Estimates from a network trained on simulations for possibly hypothetical materials (not simulated directly)

ML-r²SCAN gives PtPdSn2Sr2I2 (space group P1) a formation energy with spin-orbit coupling of -1.07 eV/atom.
ML-r²SCAN gives Ba4Ga3 (space group I-43d) a formation energy with spin-orbit coupling of -0.32 eV/atom.
ML-r²SCAN predicts that ZnBiTlF6 (space group P21/m) has a formation energy with spin-orbit coupling of -2.35 eV/atom.
ML-r²SCAN predicts that Be4Cu2Hf3 (space group C2/m) has a formation energy with spin-orbit coupling of -0.19 eV/atom.
ML-r²SCAN gives In3Ba3As (space group C2/m) a formation energy with spin-orbit coupling of -0.76 eV/atom.
ML-r²SCAN gives BaAl12Sb21Pt7 (space group Cm) a formation energy with spin-orbit coupling of -0.42 eV/atom.
ML-r²SCAN gives Pb4SrK2 (space group C2/c) a formation energy with spin-orbit coupling of -0.42 eV/atom.
ML-r²SCAN gives HfZr9CO2 (space group R-3) a formation energy with spin-orbit coupling of -1.05 eV/atom.
ML-r²SCAN gives ZrHf4Nb5 (space group P4/mmm) a formation energy with spin-orbit coupling of 0.06 eV/atom.
ML-r2SCAN+rVV10 predicts that Rb4SiTe5 (space group I4) has a formation energy with spin-orbit coupling of -0.84 eV/atom.
ML-r2SCAN+rVV10 gives SnZn3Te4 (space group P-4m2) a formation energy with spin-orbit coupling of -0.36 eV/atom.
ML-r²SCAN gives OsHfAm2O6 (space group Fm-3m) a formation energy with spin-orbit coupling of -2.82 eV/atom.
ML-r2SCAN+rVV10 predicts that TlFr2Br5 (space group I4mm) has a formation energy with spin-orbit coupling of -1.34 eV/atom.
ML-r²SCAN predicts that CuHf2Te2 (space group Cmmm) has a formation energy with spin-orbit coupling of -0.56 eV/atom.
ML-r2SCAN+rVV10 gives K3Eu2Zr3Cu3Te8Se3 (space group P3m1) a formation energy with spin-orbit coupling of -1.19 eV/atom.
ML-r2SCAN+rVV10 predicts that C6H16N2O6P2Zr (space group C2/c) has a formation energy with spin-orbit coupling of -0.86 eV/atom.
ML-r²SCAN predicts that GaZnVAlSr28 (space group P-31m) has a formation energy with spin-orbit coupling of -0.03 eV/atom.
ML-r²SCAN predicts that Zn3Ir2Y2 (space group C2/m) has a formation energy with spin-orbit coupling of -0.64 eV/atom.
ML-r²SCAN gives BiIr2K (space group Fm-3m) a formation energy with spin-orbit coupling of 0.16 eV/atom.
ML-r2SCAN+U gives TiFeLi4O6 (space group P21/m) a formation energy with spin-orbit coupling of -2.34 eV/atom.
ML-r²SCAN gives AgIrPd (space group P4/nmm) a formation energy with spin-orbit coupling of 0.04 eV/atom.
ML-r²SCAN predicts that Mn6Rh5Pt (space group Cmmm) has a formation energy with spin-orbit coupling of -0.47 eV/atom.
ML-r²SCAN predicts that Pt5Mg2B2As (space group P4/mbm) has a formation energy with spin-orbit coupling of -0.45 eV/atom.
ML-r²SCAN predicts that NTa2Au6 (space group R-3m) has a formation energy with spin-orbit coupling of -0.28 eV/atom.